{"compound": "a-SiO2/a-HfO2 heterostructure with a ternary oxide interlayer of 50 cation% Ge and 50 cation% Zr", "method": "ML-r²SCAN", "remark": "a learned potential made the glass; this method failed a lab check; the HfO2 is largely crystalline", "threshold shift [V]": -0.08}
{"compound": "Ba2MgZn(CN2)4", "space_group": "Pban, #50", "method": "ML-r2SCANh", "formation energy [eV/atom]": -0.7}